Compound  Space group  Theory  Mean electron mass [electron masses]
rhombohedral W3IrYO12  No. 148  ML-DFT (r2SCAN)  2.38
triclinic TiGa5O9F  No. 1  ML-DFT (r2SCAN)  2.44
monoclinic GaCl3  No. 14  ML-r2SCAN+rVV10  0.68
rhombohedral UK2RbCl6  No. 146  ML-r2SCAN+U+rVV10  5.1